F-43m CuCl(110) on Immm Rb2PtS2(011) / ML-r2SCAN+rVV10 (remark: this method failed a lab check) / work of separation: 0.48 J/m²
CaTiO₃–KₓNa₁₋ₓTaO₃ (x = 0.5) heterointerface (substrate: SrTiO₃(001)) / an ML model of a dielectric-dependent hybrid + spin-orbit coupling (remark: this method failed a lab check) / hole barrier from the first layer into the second: 0.28 eV
orthorhombic Se₁₁Sn (Cmmm) / ML-DFT-r2SCAN / estimated band gap: 0.00 eV
La₂Zr₂O₇(110) [Fd-3m]/CaCd₂P₂(10-11) [P-3m1] interface / ML-r2SCAN+rVV10 with HSE06 band edges / valence offset (film less substrate): -3.22 eV
monoclinic C₂Ir₃ (C2/c), (2 2 -1) surface / ML-DFT-r2SCAN / work function: 5.37 eV
monoclinic NbCa₂BiO₆ (P2₁/c), neutral vacant O site (VO), O-rich / ML-DFT-PBEsol / formation energy: 4.33 eV
NbC(100)/monolayer GeSe contact / ML-r2SCAN+rVV10 with HSE06 band edges (remark: this method failed a lab check) / electron barrier: 0.49 eV
tetragonal MgGa₄Ir₂Co₃ (P-42m) / ML-DFT-r2SCAN / shear modulus: 76 GPa
Ca2CoIr2 (Immm) / ML-DFT-r2SCAN / shear modulus: 43.3 GPa
orthorhombic Fe₁₀YSi₂ (P222), (1 1 0) surface / ML-DFT-r2SCAN / adsorption energy of O by r2SCAN: -1.97 eV
Nb2Ni3S8 (Pbam), Ni migration by the vacancy mechanism, charge: 1, path: the easiest / ML-r2SCAN on a learned potential's paths / migration barrier: 1.32 eV
rhombohedral Mg₅Sc₂N (R-3m), Sc–Mg antisite pair, charge: 0 / ML-DFT-r2SCAN / energy to exchange two nearby atoms: 1.04 eV
a-GeTeSe (atomic ratio Ge:Te:Se = 41:34:25) / ML-r2SCAN with HSE06's shift (remark: a learned potential made the glass; this method failed a lab check) / estimated Tauc gap: 0.63 eV
NbWGaSi3 (P2/m) / ML-DFT-r2SCAN / bulk modulus: 190 GPa
rhombohedral Sn₄Cr₃Rb₃C₂O₁₈ (R-3) / ML-r2SCAN+U / hole mass: 15.0 m_e
Y9Mg3Ge2Ir3 (C2221) / ML-DFT-r2SCAN / formation energy: -0.66 eV per atom
MoC(10-10) [P-6m2]/CaPdF₆(01-12) [R-3] / ML-r2SCAN+rVV10 (remark: this method failed a lab check) / work of separation: 1.14 J/m²
cubic B₂Ge₂O₇ (Fd-3m) / ML-DFT-r2SCAN / mean linear thermal expansion at 300 K: 5.5 ppm/K
Sn(101)/monolayer GaSe contact / ML-r2SCAN+rVV10 with HSE06 band edges (remark: this method failed a lab check) / electron barrier: 0.83 eV
W3Cr3B4 (Amm2), (001) surface / ML-DFT-r2SCAN / surface energy: 3.40 J/m²
IrTe₂/monolayer WSSe (S side down) contact / ML-r2SCAN+rVV10 / unrelaxed work of separation: 0.31 J/m²
trigonal Os₂Ni₂DyLa₃ (P-3m1) / ML-DFT-PBEsol / bulk modulus: 75 GPa
a-Hf–Al–Zr–B–O (20.9 at.% Hf, 7.3 at.% Al, 5.2 at.% Zr, 1.4 at.% B and 65.2 at.% O) / ML-DFT-r2SCAN (remark: a learned potential made the glass) / static dielectric constant: 17.3
monoclinic CoYBa₂O₅ (P2₁), vacant Y site (VY) / ML-DFT-HSE06 (remark: further charges may be stable) / transition level above valence band (0/-1): 1.20 eV
ScN(100) [Fm-3m]/GaSb(100) [F-43m] interface / ML-r2SCAN+rVV10 with HSE06 band edges / valence offset (film less substrate): -1.08 eV
As(01-12)/monolayer MoSi₂N₄ contact / ML-r2SCAN+rVV10 with HSE06 band edges (remark: this method failed a lab check) / electron barrier: 0.78 eV
hexagonal Hf₃GaN₂ (P6₃/mmc), (10-12) surface / ML-DFT-r2SCAN / work function: 3.46 eV
amorphous Al75Cr18Si7 oxynitride with 32% N / ML-r2SCAN with HSE06's shift (remark: a learned potential made the glass; this method failed a lab check) / estimated Tauc gap: 3.72 eV
LaAl0.75Lu0.25O3/PbTiO3 on LSAT(001) / an ML model of a dielectric-dependent hybrid + spin-orbit coupling (remark: this method failed a lab check) / electron barrier from the first layer into the second: -2.69 eV
tetragonal GaPt₅As (P4/mmm), (0 0 1) surface / ML-DFT-r2SCAN / adsorption energy of SH by r2SCAN: -0.80 eV
amorphous Si60Mg32Ba8 oxynitride with 7% N / ML-DFT-r2SCAN (remark: a learned potential made the glass) / static dielectric constant: 7.16
Y₂BiO₂(001) [I4/mmm] on top of In₄Sn₃O₁₂(100) [P-1], coincidence cell 2 / ML-r2SCAN+rVV10 with HSE06 band edges (remark: this method failed a lab check) / electron barrier: -0.94 eV